- Hg5SeS4 (P3m1, no. 156), neutral vacancy on the sulfur sublattice (V_S), S-rich: ML-r2SCAN+rVV10 unrelaxed E_form 2.14 eV
- Ti5WC6 (C2/m, no. 12), neutral vacancy on the carbon sublattice (V_C), C-rich: ML-r²SCAN unrelaxed E_form 1.11 eV
- La3Si6N11 (P42/mnm, no. 136), neutral vacancy on the lanthanum sublattice (V_La), La-rich: ML-r²SCAN unrelaxed E_form 11.2 eV
- TiSnGeO6 (P-31c, no. 163), neutral vacancy on the oxygen sublattice (V_O), O-rich: ML-r²SCAN unrelaxed E_form 5.2 eV
- YFe2Ge2 (I4/mmm), neutral Y vacancy, Y-rich: ML-r²SCAN unrelaxed E_form 4.44 eV
- SrAg2As4O12 (P4/nbm, no. 125), neutral vacancy on the silver sublattice (V_Ag), Ag-rich: ML-r²SCAN unrelaxed E_form 1.44 eV
- Pt3Si (P63/mmc), neutral Si vacancy, Si-rich: ML-r²SCAN unrelaxed E_form 2.42 eV
- Li2Ti3V3C18 (Cmm2, no. 35), neutral vacancy on the vanadium sublattice (v_V), V-rich: ML-r²SCAN unrelaxed E_form 6.3 eV
- HfZr2O6 (I41/amd, no. 141), neutral vacancy on the oxygen sublattice (V_O), O-rich: ML-r²SCAN unrelaxed E_form 6.7 eV
- BaSi3 (P63/mmc, no. 194), neutral vacancy on the barium sublattice (V_Ba), Ba-rich: ML-r²SCAN unrelaxed E_form 3.34 eV
- RhMn6Sn6 (P6/mmm), neutral Rh vacancy, Rh-rich: ML-r²SCAN unrelaxed E_form 1.63 eV
- NiTi4S8 (C2/m, no. 12), neutral vacancy on the sulfur sublattice (V_S), S-rich: ML-r²SCAN unrelaxed E_form 3.34 eV